formula; symmetry; functional; ρλ [×10⁻¹⁶ Ω m²]
trigonal copper nickel indium fluoride (CuNiInF6); P-31c, trigonal; ML-r²SCAN+U; 339
Sr2Al9CuAs9Rh; P63/mmc; ML-r2SCAN; 95